These calculated values have been blurred a little, so none is exact

1. wurtzite zinc oxide (No. 186), complex formed by In replacing Zn and N replacing O: approximate DFT-HSE06 pair binding energy (> 0 is attractive) for In$_{Zn}$[+] + N$_{O}$[0] ⇌ (In$_{Zn}$–N$_{O}$)[+] 0.06 eV
2. theta-alumina (No. 12), complex formed by Hf replacing Al and Hf replacing Al: approximate DFT-HSE06 (remark: the host may rearrange around Hf_Al–Hf_Al(-2)) pair binding energy (> 0 is attractive) for Hf$_{Al}$[-] + Hf$_{Al}$[-] ⇌ (Hf$_{Al}$–Hf$_{Al}$)[2-] 0.65 eV
3. hexagonal gallium nitride, complex formed by As replacing N and Mn replacing Ga: approximate DFT-HSE06 (+/2+) level relative to the valence band maximum 0.38 eV
4. wurtzite aluminum nitride, complex formed by B replacing Al and Sc replacing Al: approximate DFT-HSE06 acceptor ionization energy (-/0) 5.55 eV
5. monoclinic hafnium oxide (No. 14), complex formed by Zr replacing Hf and Cu at an interstitial site: approximate DFT-HSE06 (2+/3+) level relative to the valence band maximum 0.83 eV
6. 4H-silicon carbide, complex formed by Ge replacing Si and S replacing C: approximate DFT-HSE06 pair binding energy (> 0 is attractive) for Ge$_{Si}$[0] + S$_{C}$[2+] ⇌ (Ge$_{Si}$–S$_{C}$)[2+] 0.17 eV
7. alpha-quartz silica, complex formed by Al replacing Si and C replacing O: approximate DFT-HSE06 (remark: Al_Si–C_O(0) has rearranged away from the named sites; Al_Si–C_O(-1) is lower with its parts further apart) (-/0) level's depth below the conduction band minimum 4.01 eV
8. monoclinic zirconia, complex formed by Ge replacing Zr and N replacing O: approximate DFT-HSE06 pair binding energy (> 0 is attractive) for Ge$_{Zr}$[0] + N$_{O}$[-] ⇌ (Ge$_{Zr}$–N$_{O}$)[-] 0.32 eV
9. rhombohedral perovskite lanthanum aluminate, complex formed by Hf replacing Al and Mg replacing Al: approximate DFT-HSE06 pair binding energy (> 0 is attractive) for neutral pair from neutral constituents 5.38 eV
10. hafnium silicate (No. 141), complex formed by a Si-on-Hf antisite and a missing Hf atom: approximate DFT-HSE06 (remark: the host may rearrange around Si_Hf–v_Hf(+2); the host may rearrange around Si_Hf–v_Hf(+1)) (+/2+) level's depth below the conduction band minimum 6.1 eV
11. Si2N2O (Cmc21), O on N's site next to a vacancy of Si: approximate DFT-HSE06 (remark: O_N–v_Si(-3) may not be converged; O_N–v_Si can rearrange into a lower defect) (3-/2-) level's depth below the conduction band minimum 3.36 eV
12. IGZO (No. 10), complex formed by Al replacing Zn and N replacing O, an ordered alloy: approximate DFT-HSE06 (0/+) level relative to the valence band maximum 1.57 eV
13. beta-Ga2O3 (C2/m), S on O's site next to a vacancy of O: approximate DFT-HSE06 (2+/4+) level relative to the valence band maximum 1.05 eV
14. HZO (No. 7), complex formed by Al replacing Zr and H at an interstitial site, an ordered alloy: approximate DFT-HSE06 pair binding energy (> 0 is attractive) for Al$_{Zr}$[-] + H$_{i}$[+] ⇌ (Al$_{Zr}$–H$_{i}$)[0] 1.13 eV
15. diamond cubic silicon, complex formed by a substitutional Al dopant and a substitutional Se dopant: approximate DFT-HSE06 (remark: at or just beyond a band edge in HSE06) acceptor ionization energy (-/0) 1.16 eV
16. rhombohedral lithium tantalate (No. 161), migration of the vanadium interstitial, q = +5: approximate DFT-r2SCAN (remark: The lowest form's or the saddle's largest moves, in the smaller cell and then in HSE06, add up to over 0.8 Å, so HSE06's value is less sure) three-dimensional migration energy 3.3 eV
17. argutite (germanium dioxide), complex formed by Sb replacing Ge and H at an interstitial site: approximate DFT-HSE06 pair binding energy (> 0 is attractive) for neutral pair from neutral constituents -0.51 eV
18. diamond-cubic germanium (No. 227), migration of the Mo interstitial, q = 0: approximate DFT-HSE06 (remark: At the highest saddle the closed shell isn't the lowest electronic state; If the spin changes on the way, to 2 unpaired electrons, the barrier in r2SCAN in the smaller cell could be as low as 0.80 eV; If the spin changes on the way, to 4 unpaired electrons, the barrier in r2SCAN could be as low as 0.80 eV; If the spin changes on the way, to 4 unpaired electrons, the barrier in HSE06 could be as low as 0.87 eV) three-dimensional migration energy 1.42 eV
19. bixbyite In2O3 (Ia-3), F on O's site next to interstitial H: approximate DFT-HSE06 pair binding energy (> 0 is attractive) for F$_{O}$[+] + H$_{i}$[+] ⇌ (F$_{O}$–H$_{i}$)[2+] -0.53 eV
20. zincblende indium phosphide (No. 216), complex formed by N replacing P and a missing P atom: approximate DFT-HSE06 pair binding energy (> 0 is attractive) for neutral pair from neutral constituents 0.1 eV
21. zinc-blende GaP (F-43m), N on P's site next to N on P's site: approximate DFT-HSE06 (remark: at or just beyond a band edge in HSE06) (2-/-) level's depth below the conduction band minimum -0.39 eV
22. GaAs (F-43m), W migration by the interstitial mechanism, zinc-blende, charge +2, unpaired electrons: 2: approximate DFT-r2SCAN (remark: The search reached its limit of time before it had tried every likely hop, so a lower path is likelier than usual; If the spin changes on the way, to 4 unpaired electrons, the barrier in r2SCAN could be as low as 1.17 eV; If the spin changes on the way, to 4 unpaired electrons, the barrier in HSE06 could be as low as 1.24 eV) three-dimensional migration energy 1.53 eV
23. cubic boron arsenide (No. 216), complex formed by an As-on-B antisite and an As-on-B antisite: approximate DFT-HSE06 (2+/3+) level relative to the valence band maximum 0.38 eV
24. zinc-blende SiGe (F-43m), C on Si's site next to a vacancy of Si, an ordered alloy: approximate DFT-HSE06 (remark: C_Si–v_Si(0) can rearrange into a lower defect; C_Si–v_Si can rearrange into a lower defect; C_Si(0) can rearrange into a lower defect) pair binding energy (> 0 is attractive) for neutral pair from neutral constituents 0.35 eV